Learned estimates of DFT results for known or invented materials:

ML-r2SCAN gives amorphous HfO$_2$ covered by BiTi (remark: a learned potential made the glass) an unrelaxed work of separation of 1.2 J/m^2.
ML-r2SCAN predicts that a (131)-oriented NbRu$_2$Ir surface (Cmcm) has a surface energy γ of 2.7 J/m^2.
ML-r2SCAN on a learned potential's paths gives interstitial Hf (Hf$_{i}$) diffusion in Hf$_2$ZrPd$_4$P$_4$ (Pm) (path: the easiest) a migration barrier of 1.7 eV.
ML-r2SCAN+rVV10 with HSE06 band edges predicts that the NbAs(103)/CaIr$_2$P$_2$(0001) interface (remark: this method failed a lab check) has a barrier height Φ$_{Bn}$ of 0.4 eV.
ML-r2SCAN+rVV10 predicts that BL RbSiSO$_3$Br$_3$ (remark: this method failed a lab check) has a separation energy per unit area of 0.19 J/m^2.
ML-r2SCAN+U predicts that KNiVO$_4$ (P1) has an effective mass (holes) of 8 m_e.
ML-HSE06 predicts that LaSc$_3$Al$_2$N$_6$ (C2/m) has an ion-clamped dielectric constant of 7.3.
ML-r2SCAN+rVV10 predicts that a NbRh$_3$(100)/Ba$_3$W$_2$O$_9$(11$\bar{2}$3) junction (remark: this method failed a lab check) has a work of separation per unit area of 1.5 J/m^2.
ML-r2SCAN predicts that Pt5Cu6Au (Cmmm) has a predicted band-gap energy of 0.0 eV.
ML-r2SCAN+U gives FeSb$_2$Rh$_4$O$_{12}$ (P2$_1$/c) a ΔE$_f$ of -1.3 eV atom⁻¹.
ML-r2SCAN gives the Au impurity in Pt at T = 800 K an intergranular segregation free energy of -0.1 eV.
ML-r2SCAN predicts that Pd$_2$Ga deposited on Si(001), with interfacial Pt has a specific interfacial energy of 0.2 J/m^2.
ML-r2SCAN predicts that amorphous HfSiO$_4$ covered by Pt$_3$Ga (remark: a learned potential made the glass) has an unrelaxed work of separation of 0.7 J/m^2.
ML-r2SCAN+rVV10 predicts that a ZrGe(001)/Ti$_5$Si$_3$(0001) junction (remark: this method failed a lab check) has a work of separation per unit area of 3.0 J/m^2.
ML-r2SCAN+U predicts that Ca$_2$CoWS$_6$ (P4$_1$2$_1$2) (remark: without LO-TO splitting) has an ω$_{max}$(Γ) of 432 cm^-1.
ML-r2SCAN+rVV10 predicts that CuAu(101) on a KTaO$_3$(110) substrate (remark: this method failed a lab check) has an interface separation energy of 0.7 J/m^2.